Properties predicted by machine learning for real and hypothetical materials.

ML-RPBE run on Tc4Rh4Co3Ge6 (space group Pm-3n), (111) surface finished: RPBE adsorption energy of H = -0.49 eV
ML-HSE run on thallium fluoride Tl3F8 (space group P21/c, #14) finished: estimated energy band gap = 2.59 eV
ML-r²SCAN run on film of Ir3Hf on a-HfO2, interfacial oxygen 4.5 nm⁻² (remark: a learned potential made the glass; this method failed a lab check) finished: EWF = 4.76 eV
ML-r²SCAN+rVV10 run on niobium nitride (100)/1L-GaS finished: unrelaxed W_sep = 1.12 J/m^2
ML-r²SCAN run on intermetallic ScMgInGa (space group Pmmm, #47), (010) surface finished: surface energy = 1.10 J/m^2
ML-r²SCAN+rVV10 run on Pnma GeS(001) on Pm-3m TiRe(110) (remark: this method failed a lab check) finished: work of separation = 2.69 J/m^2
ML-r²SCAN+rVV10 run on nickel(100)/1L-h-BN finished: unrelaxed W_sep = 0.83 J/m^2
ML-HSE06+D3 run on strontium yttrium scandium telluride SrYScTe4 (space group Pnma, #62) finished: estimated energy band gap = 1.19 eV